Q: What does ML-r²SCAN+rVV10 give for strontium scandium silver nitride (Sr2ScAg3N4) in #115?
A: The imaginary part of the dielectric constant due to interband transitions at 1 eV is 6.

Task: estimate the ML-r2SCAN result for Ru9Pd7Cu4ZnCa6 in #166.
Answer: imaginary part of the dielectric constant due to interband transitions at 1 eV 45

Task: estimate the ML-r²SCAN+rVV10 result for Sm5Th3Sb8 in R-3m.
Answer: imaginary part of the dielectric constant due to interband transitions at 1 eV 2.9

Task: estimate the ML-r²SCAN+rVV10 result for Al2SnBi2 in I4/mmm.
Answer: imaginary part of the dielectric constant due to interband transitions at 1 eV 62

Task: estimate the ML-r2SCAN result for LaPtAl2 in Cmcm.
Answer: imaginary part of the dielectric constant due to interband transitions at 1 eV 27

Task: estimate the ML-r²SCAN+rVV10 result for titanium niobium selenide (TiNbSe) in #42.
Answer: imaginary part of the dielectric constant due to interband transitions at 1 eV 29

Q: What does ML-r2SCAN give for LaRh2Ga2 intermetallic in #139?
A: The imaginary part of the dielectric constant due to interband transitions at 1 eV is 29.

Task: estimate the ML-r²SCAN+rVV10 result for indium niobium fluoride (In2NbF8) in #2.
Answer: imaginary part of the dielectric constant due to interband transitions at 1 eV 0.41

Q: What does ML-r2SCAN give for RhPtAu6 intermetallic in #25?
A: The imaginary part of the dielectric constant due to interband transitions at 1 eV is 45.

Q: What does ML-r2SCAN give for VMoB3 in Pmc21?
A: The imaginary part of the dielectric constant due to interband transitions at 1 eV is 49.

Task: estimate the ML-r2SCAN result for erbium vanadium nitride (ErV2N4) in #71.
Answer: imaginary part of the dielectric constant due to interband transitions at 1 eV 6

Task: estimate the ML-r2SCAN result for Hf2PdPt3 intermetallic in #99.
Answer: imaginary part of the dielectric constant due to interband transitions at 1 eV 22